Estimates, from a fitted model

Columns: ML-estimated band gap [eV]; ML-estimated isotropic shear modulus [GPa]; ML-estimated enthalpy of formation [eV atom⁻¹]; ML-estimated volume per atom [Å³]
Mg₀.₀₂Zn₂.₉₈As₂ | 1.0 28.5 -0.26 20
K₂LiCoF₆ | 3.2 26.5 -2.80 12.9
Li₆Sn₂S₇ | 3.0 15.9 -1.15 21
As₀.₁P₀.₉ | 0.39 22.5 -0.04 19.9
Ce₁.₇Yb₀.₃SO₂ | 2.3 51 -3.47 18.4
Sr₃Sb₂ | 1.2 19.1 -1.14 37
SrZr₀.₀₄Hf₀.₉₆O₃ | 6.0 97 -3.72 13.6
C7F3H | 2.6 5.9 -0.49 11.2
LiEuTaSe₄ | 1.5 17.8 -1.41 25
Nd2Cl4O13 | 7.0 15.4 -1.01 14.8
Sr3CrIrO6 | 1.7 65 -2.51 13.3
Er₃Mg₀.₄Ca₀.₁SiS₇ | 2.7 34.2 -1.89 21
Cu2CdGe0.01Sn0.99S4 | 1.4 24.5 -0.53 21
O0.85S0.15 | 4.9 4.40 -0.32 15.7
RbInI3 | 2.1 5.8 -1.05 43
O₀.₉Se₀.₁ | 3.7 6.5 0.00 15.7